formula & space group & case & theory & remark & result \\
\hline
crystalline Pt₃W/Al₂O₃ interface, interfacial oxygen 2 nm⁻² & - & - & ML-r²SCAN & a learned potential made the glass; this method failed a lab check & WF_eff 5.3 eV \\
Ti₂AlC/diamond (001) & - & - & ML-r²SCAN with HSE06 band edges & this method failed a lab check & n-SBH 3.9 eV \\
Sn (100)/C (001) (diamond type) stack & - & - & ML-r²SCAN+rVV10 & this method failed a lab check & separation work 2.1 J m⁻² \\
BaGe₄O₉ & P321 & Hᵢ center, in the growth regime where the defect forms most readily & ML-r²SCAN with HSE06 band edges & further charges may be stable & defect formation energy at mid-gap 0.1 eV \\
amorphous B53Ge47 oxide & - & - & ML-r²SCAN+rVV10 & a learned potential made the glass & formation energy per atom (E_form) -2.1 eV/atom \\
R3̄m MgB₉N (0001) with a Fm3̄m NaBr (100) overlayer & - & - & ML-r²SCAN+rVV10 & this method failed a lab check & ideal work of separation (W_sep) 0.4 J m⁻² \\
BaHf₂B₃ & P2₁/m & - & ML-r²SCAN & - & plasma frequency ωp 2.9 eV \\
amorphous (SiO₂)₀.₆₀₆(Bi₂O₃)₀.₁₄₃(PbO)₀.₂₅₁ & - & - & ML-r²SCAN+rVV10 & a learned potential made the glass & formation energy per atom (E_form) -2.3 eV/atom \\